Estimates, from a fitted model

Table. ML-estimated fundamental gap [eV].
lutetium holmium vanadium oxide (Lu₀.₆Ho₀.₄VO₄) 3.66
K₃Ce₀.₀₄La₀.₉₆P₂O₈ 7.51
MgTe₀.₉S₀.₁ 3.34
RbAs₀.₉P₂.₁C₅ 2.67
cesium erbium telluride (CsErTe₂) 2.42
CsLaP₂S₆ 3.65
CaPbO3 2.32
Ta₆Fe₄ON₁₂ 1.06